Every entry in this file is a machine-learned estimate of what the listed functional would return, not a calculated or measured result. Some random noise has been added.

The surrogate r2SCAN segregation energy (energy change on moving the dopant from inside the semiconductor to its most stable interface site) for one Sn atom in place of a host Ge atom placed at the Rh-on-Ge(110) interface (remark: an idealized interface) is -0.61 eV.
Applied to a defect pair in SiGe with one Zr atom in an interstitial position next to substitutional La on the Si site, surrogate HSE06 gives the pair binding strength (energy by which the neutral pair lies below its separate neutral constituents) as 2.25 eV.
Going by surrogate r2SCAN, the relaxed work of separation (impurity left on the energetically preferred surface) for the Ag(001)/B-type pentoxide-type Nb2O5(111) interface with 3.0e14 Zr atoms per square centimetre (remark: not checked against measurements) should be 0.68 J/m2.
The interfacial segregation energy for interstitial Fe at the boundary between Si(111) and a film of PdGa (remark: an idealized interface), according to surrogate r2SCAN, is -1.94 eV.
With surrogate HSE06, the binding energy for one Li atom in an interstitial position and a single Sr atom replacing In on neighbouring sites in bixbyite In2O3 (remark: all defects neutral) is 2.41 eV.
For an extra Al atom between lattice sites at the buried interface of V5Si3-covered Ge(001) (remark: an idealized interface), the minimum segregation energy (interface minus semiconductor interior, at the most favourable site) at the surrogate r2SCAN level of theory is -2.81 eV.
Within surrogate HSE06, the pair binding energy for the B_i defect and an extra Nb atom between lattice sites in adjacent positions in the SiGe (F-43m) lattice (remark: all defects neutral) comes to about 1.8 eV.
We report the surrogate r2SCAN work of separation after relaxation for La(111) in contact with TaB(111) (CrB structure) across an interface containing 5.9 atoms of Cl per square nanometre (remark: not checked against measurements) as about 1.7 J/m².
We report the surrogate r2SCAN segregation energy per atom (most stable interface position minus a position inside the semiconductor) for the Mo interstitial placed at the Ta3Sn-on-Si(110) interface (remark: an idealized interface) as -3.1 eV.
According to surrogate r2SCAN, the relaxed work of separation (impurity left on the energetically preferred surface) for the NiAl(110)/fluorite-type ThO2(111) interface with Cl at an areal density of 6.3 nm^-2 (remark: not checked against measurements) equals 0.0 J/m².
For reference, the surrogate r2SCAN best-site segregation energy (interface minus semiconductor interior) for the VN (rock salt)/Si(001) interface with a single Nb interstitial (remark: an idealized interface) is -1.68 eV.
In the case of an extra vanadium atom between lattice sites at the plane of contact between Cd and Si(111) (remark: an idealized interface), the best-site segregation energy from surrogate r2SCAN is about -0.9 eV.
If you need the binding energy (neutral pair relative to its separate neutral parts, positive if bound) for the first-neighbour pair formed by Be substituting for Y and interstitial Nb in bixbyite Y2O3, surrogate HSE06 gives 6.7 eV.
System: the Fe interstitial at the buried interface of Ga (α-gallium)-covered Si(111) (remark: an idealized interface); functional: surrogate r2SCAN; interfacial segregation energy: -1.4 eV.
For an interface holding a sheet density of 9.2e14 N atoms per cm² between Cu(111) and Hf-ended aluminium diboride-type HfB2(0001) (remark: this method has passed no lab check, and failed one on pairs that react), the relaxed film-substrate work of separation expected from surrogate r2SCAN+rVV10 is 2.4 J/m².
Note on a single Sb atom replacing Ge paired with a single Sb atom replacing Si at nearest-neighbour distance in SiGe (F-43m): pair dissociation energy (energy needed to split the neutral pair into isolated neutral defects) with surrogate HSE06 is 0.2 eV.
